- Zn2NF [Fd-3m], (210) surface: ML-r2SCAN meta-GGA surface energy 0.86 J m⁻²
- Hf₃Sc₂Ti₄N₃ [I4mm, #107], (105) slab: ML-r2SCAN meta-GGA surface energy 1.94 J m⁻²